Machine-learning estimates, not calculations

PtCoO2 (01-12)/RbNdS2 (10-14)
functional: ML-estimated r2SCAN+rVV10
remark: this method failed a lab check: work of separation
work of separation: 0.9 J/m2

P42/mnm MoO2(001) on Fm-3m Al(111)
functional: ML-estimated r2SCAN+rVV10
work of separation: 2.1 J/m2

Zr (0001)/Mg4Nb2O9 (0001)
functional: ML-estimated r2SCAN+rVV10
remark: this method failed a lab check: work of separation
work of separation: 1.5 J/m2

CuAu (101) coating on scheelite-type BaWO4 (101)
functional: ML-estimated r2SCAN+rVV10
remark: this method failed a lab check: a work of adhesion's change between two substrates
work of separation: 0.5 J/m2

Fd-3m HfW2(100) on Fm-3m Cu(111)
functional: ML-estimated r2SCAN+rVV10
work of separation: 3.8 J/m2

Pm-3m MgPd(111) on P6/mmm NbB2(10-11)
functional: ML-estimated r2SCAN+rVV10
work of separation: 2.6 J/m2

Co2B (110)/Hf2Si (211)
functional: ML-estimated r2SCAN+rVV10
work of separation: 4.8 J/m2

Nb2Se (001)/FePt (100)
functional: ML-estimated r2SCAN+rVV10
work of separation: 2.6 J/m2